Neural-network predictions for known or invented materials (not first-principles results):

## Ti$_2$AlC (0001)/SnO (001) stack
ML-r2SCAN+rVV10 with HSE06 band edges results
remark: this method failed a lab check
n-type barrier height: -0.12 eV

## FeAl$_6$ (100)/BAs (110) stack
ML-r2SCAN+rVV10 with HSE06 band edges results
remark: this method failed a lab check
n-type barrier height: 1.42 eV

## MgCu$_2$ (110)/Ba$_2$NF (10-14) stack
ML-r2SCAN+rVV10 with HSE06 band edges results
remark: this method failed a lab check
n-type barrier height: 0.35 eV

## Ra (110)/ZrSe$_3$ (001) stack
ML-r2SCAN+rVV10 with HSE06 band edges results
remark: this method failed a lab check
n-type barrier height: 0.10 eV

## ZrPtGe (001)/CaBr$_2$ (010) stack
ML-r2SCAN+rVV10 with HSE06 band edges results
remark: this method failed a lab check
n-type barrier height: 2.54 eV

## I4/mmm TiAl3(112) on Cmcm BaPdS2(010)
ML-r2SCAN+rVV10 with HSE06 band edges results
remark: this method failed a lab check
n-type barrier height: 0.02 eV

## Ru (10-10)/AlGaAs$_2$ (001) [zincblende (100)] stack
ML-r2SCAN+rVV10 with HSE06 band edges results
remark: this method failed a lab check
n-type barrier height: 0.98 eV

## FeCo (110)/MgCN$_2$ (11-20) stack, lattice match 3
ML-r2SCAN+rVV10 with HSE06 band edges results
remark: this method failed a lab check
n-type barrier height: 2.30 eV

## Mo (110)/AlGaAs$_2$ (100) [zincblende (110)] stack
ML-r2SCAN+rVV10 with HSE06 band edges results
remark: this method failed a lab check
n-type barrier height: 0.62 eV

## NbSe$_2$ (0001)/TaVO$_5$ (100) stack
ML-r2SCAN+rVV10 with HSE06 band edges results
remark: this method failed a lab check
n-type barrier height: 0.40 eV

## Ni$_2$Si (001)/KBiS$_2$ (10-14) stack
ML-r2SCAN+rVV10 with HSE06 band edges results
remark: this method failed a lab check
n-type barrier height: -0.02 eV

## NbSi$_2$ (0001)/Sc$_2$O$_3$ (110) stack
ML-r2SCAN+rVV10 with HSE06 band edges results
remark: this method failed a lab check
n-type barrier height: 1.66 eV

## NdSe (100)/YCuO$_2$ (11-20) stack, lattice match 3
ML-r2SCAN+rVV10 with HSE06 band edges results
remark: this method failed a lab check; 4f levels left out
n-type barrier height: 0.91 eV

## Sn (100)/orthorhombic perovskite BaTiO$_3$ (100) stack
ML-r2SCAN+rVV10 with HSE06 band edges results
remark: this method failed a lab check
n-type barrier height: 0.26 eV

## NiAl (111)/Ga$_2$AsP (001) [zincblende (100)] stack
ML-r2SCAN+rVV10 with HSE06 band edges results
remark: this method failed a lab check
n-type barrier height: 1.06 eV

## TbMg (110)/cubic CdS (110) stack
ML-r2SCAN+rVV10 with HSE06 band edges results
remark: this method failed a lab check; 4f levels left out
n-type barrier height: -0.17 eV